Surrogate-model predictions for materials that may not exist

crystal & method & remark & predicted Tauc gap [eV] \\
\hline
SiBPO$_{x}$ glass (Si:B:P = 72:17:11) & ML-r2SCAN with HSE06's shift & a learned potential made the glass; this method failed a lab check & 8.05 \\
silicon tellurium oxide glass (Si$_{0.89}$Te$_{0.11}$O$_{2}$) & ML-r2SCAN with HSE06's shift & a learned potential made the glass; this method failed a lab check & 5.09 \\
TeBiSiBO$_{x}$ glass (Te:Bi:Si:B = 55:34:7:4) & ML-r2SCAN with HSE06's shift & a learned potential made the glass; this method failed a lab check & 3.64 \\
SiAlGePO$_{x}$ glass (Si:Al:Ge:P = 42:32:19:7) & ML-r2SCAN with HSE06's shift & a learned potential made the glass; this method failed a lab check & 5.53 \\
zirconium lutetium oxide glass (Lu/(Zr+Lu) = 0.04) & ML-r2SCAN with HSE06's shift & a learned potential made the glass; this method failed a lab check & 5.05 \\
SnGaZnHfO$_{x}$ glass (Sn:Ga:Zn:Hf = 40:26:25:9) & ML-r2SCAN with HSE06's shift & a learned potential made the glass; this method failed a lab check & 2.73 \\
tellurium boron oxide glass (B/(Te+B) = 0.2) & ML-r2SCAN with HSE06's shift & a learned potential made the glass; this method failed a lab check & 3.61 \\
Zr–Ge–Te–Se glass (6 at.% Zr, 30 at.% Ge, 19 at.% Te and 45 at.% Se) & ML-r2SCAN with HSE06's shift & a learned potential made the glass; this method failed a lab check & 1.02 \\
Sr–Te–Se glass (12 at.% Sr, 39 at.% Te and 49 at.% Se) & ML-r2SCAN with HSE06's shift & a learned potential made the glass; this method failed a lab check & 0.93 \\
BaAlHfO$_{x}$ glass (Ba:Al:Hf = 36:36:28) & ML-r2SCAN with HSE06's shift & a learned potential made the glass; this method failed a lab check & 5.39 \\
amorphous As21La6Te73 & ML-r2SCAN with HSE06's shift & a learned potential made the glass; this method failed a lab check & 0.69 \\
HfMgSiO$_{x}$ glass (Hf:Mg:Si = 58:27:15) & ML-r2SCAN with HSE06's shift & a learned potential made the glass; this method failed a lab check & 5.72 \\